Machine-learning estimates.

- W3Mn2 [#123]: ML-r2SCAN imaginary part of the dielectric function at 633 nm 29.6
- Ba4IrIn [#15]: ML-r2SCAN imaginary part of the dielectric function at 633 nm 12.2
- ordered LaMg2In0.5Al1.5 [#115]: ML-r2SCAN imaginary part of the dielectric function at 633 nm 24.4
- Ta5Pt3Se13 [#8]: ML-r²SCAN+rVV10 imaginary part of the dielectric function at 633 nm 8.2
- Sc2Al5SnGa2 [#127]: ML-r2SCAN imaginary part of the dielectric function at 633 nm 30.8
- Zr3Sc5 [#25]: ML-r2SCAN imaginary part of the dielectric function at 633 nm 23.6
- Ba3ZnSi [#63]: ML-r2SCAN imaginary part of the dielectric function at 633 nm 12.8
- MnMgSn [#139]: ML-r2SCAN imaginary part of the dielectric function at 633 nm 20.3
- Ba2Co3Al9 [Cmcm]: ML-r2SCAN imaginary part of the dielectric function at 633 nm 21.6
- NiZn2Si2 [#12]: ML-r2SCAN imaginary part of the dielectric function at 633 nm 28.1
- La8Te3P2SO2 [P2/m]: ML-r2SCAN imaginary part of the dielectric function at 633 nm 3.3
- KYbSe2 [P63/mmc]: ML-r²SCAN+rVV10 imaginary part of the dielectric function at 633 nm 0.9
- Pd8RhSn2 [C2/m]: ML-r2SCAN imaginary part of the dielectric function at 633 nm 20.5
- YScCoP3 [#160]: ML-r2SCAN imaginary part of the dielectric function at 633 nm 14.8
- LaPtGe [P4/nmm]: ML-r2SCAN imaginary part of the dielectric function at 633 nm 12.0
- HfFeSi3 [#20]: ML-r2SCAN imaginary part of the dielectric function at 633 nm 20.0
- MnZn16Cd3Ag4 [#187]: ML-r2SCAN imaginary part of the dielectric function at 633 nm 28.0
- CdSc2Te4 [#227]: ML-r²SCAN+rVV10 imaginary part of the dielectric function at 633 nm 6.1
- Ti6Cr7 [#166]: ML-r2SCAN imaginary part of the dielectric function at 633 nm 36.6
- Y4Co4Al [#12]: ML-r2SCAN imaginary part of the dielectric function at 633 nm 21.9
- CaAg10Ga2 [Fmmm]: ML-r2SCAN imaginary part of the dielectric function at 633 nm 11.5
- BaFeCuSi [#160]: ML-r2SCAN imaginary part of the dielectric function at 633 nm 13.1
- Y6InSe3S2 [#12]: ML-r2SCAN imaginary part of the dielectric function at 633 nm 8.5
- HoIrPtZn [#216]: ML-r2SCAN imaginary part of the dielectric function at 633 nm 15.4